Machine-learning estimates, not calculations

ML-r2SCAN+rVV10 predicts that Cs (110) (Im-3m) grown on CaZnF4 (001) (I4_1/a) (remark: this method failed a lab check: work of separation) has an interfacial work of separation of 0.51 J m⁻². ML-r2SCAN+rVV10 predicts that CuPd (110) in contact with TiSi2 (111) (C54 type) (remark: this method has passed no lab check, and failed one on pairs that react) has an interfacial work of separation of 3.35 J m⁻². ML-r2SCAN+rVV10 predicts that Cu2SiSe3 (010) (Cc) grown on CaCO3 (10-14) (R-3c) has an interfacial work of separation of 0.49 J m⁻². ML-r2SCAN+rVV10 predicts that Zr2Si (101) (I4/mcm) grown on K (100) (Im-3m) has an interfacial work of separation of 0.81 J m⁻². ML-r2SCAN+rVV10 predicts that ErAs (100) (Fm-3m) grown on ZrRu (111) (Pm-3m) has an interfacial work of separation of 2.66 J m⁻². ML-r2SCAN+rVV10 predicts that HoHg (110) (Pm-3m) grown on Ni3C (01-12) (R-3c) has an interfacial work of separation of 3.42 J m⁻². ML-r2SCAN+rVV10 gives Mo3B2 (201) (P4/mbm) grown on TiTc (110) (Pm-3m) an interfacial work of separation of 5.56 J m⁻². ML-r2SCAN+rVV10 predicts that Ag (100) (Fm-3m) grown on PtTe (0001) (R-3m) has an interfacial work of separation of 1.19 J m⁻². ML-r2SCAN+rVV10 gives I41/amd NbBO4(110) on F-43m AgI(111)B an interfacial work of separation of 0.2 J m⁻². ML-r2SCAN+rVV10 gives Na (110) in contact with B-terminated rhenium diboride-type ReB2 (0001) (remark: this method has passed no lab check, and failed one on pairs that react) an interfacial work of separation of 1.52 J m⁻². ML-r2SCAN+rVV10 gives Nb5Se4 (100) (I4/m) grown on VTc (110) (Pm-3m) an interfacial work of separation of 1.94 J m⁻². ML-r2SCAN+rVV10 predicts that Fm-3m ScB12(110) on Im-3m Cr(110) has an interfacial work of separation of 5.41 J m⁻². ML-r2SCAN+rVV10 gives Ir (001) in contact with Ta-terminated ε-Fe2N-type Ta2N (0001) (remark: this method has passed no lab check, and failed one on pairs that react) an interfacial work of separation of 7.61 J m⁻². ML-r2SCAN+rVV10 gives P63/mmc Ta2AlC(0001) on I4/mmm Mn2Au(110) an interfacial work of separation of 4 J m⁻². ML-r2SCAN+rVV10 gives Pm-3m ScPd3(100) on P4/nmm CaHI(001) (remark: this method failed a lab check: work of separation) an interfacial work of separation of 0.69 J m⁻². ML-r2SCAN+rVV10 predicts that Sm (0001) (P6_3/mmc) grown on YSi (010) (Cmcm) has an interfacial work of separation of 1.78 J m⁻².